Learned estimates of DFT results for real and hypothetical materials (not calculations)

## I4/mmm Bi2O2Te(101) on Pnnm RuAs2(010)
ML-r2SCAN+rVV10 with HSE06 band edges results
valence offset (film less substrate): 0.54 eV

## ZrS₃ monolayer supported on CoSi₂(111)
ML-r2SCAN+rVV10 results
unrelaxed work of separation: 0.32 J/m²

## anti-bixbyite Be₃P₂, N(P) center, defect formation energy minimized over growth conditions
ML-r2SCAN with HSE06 band edges results
remark: further charges may be stable
formation energy with Fermi level in mid gap: 1.81 eV

## V4As3 on ZnO(10-10)
ML-r2SCAN meta-GGA results
interface energy: 1.04 J/m²

## YInZn in P-62m, neutral Y vacancy, Y-rich
ML-r2SCAN meta-GGA results
formation energy: 3.02 eV

## Al₀.₃₇₅Ga₀.₆₂₅As₀.₅₆₂₅Sb₀.₄₃₇₅/GaAs on GaAs(001)
ML-HSE06 with spin–orbit coupling results
remark: this method failed a lab check
electron barrier from the first layer into the second: -0.33 eV

## tetragonal TaMoN(001) contact to rhombohedral CaGa₂As₂(112̄0)
ML-r2SCAN+rVV10 with HSE06 band edges results
remark: this method failed a lab check
electron barrier: 0.86 eV

## GdF3 in P63cm
ML-r2SCAN meta-GGA results
estimated band gap: 6.19 eV